According to ML-DFT-r2SCAN, Hf7Mg2Pd21Sb2 (P-6m2) has a heat of formation of -0.76 eV per atom.

At the ML-DFT-r2SCAN level, NdHfTaIr2 (I-4m2) shows a heat of formation of -0.81 eV per atom.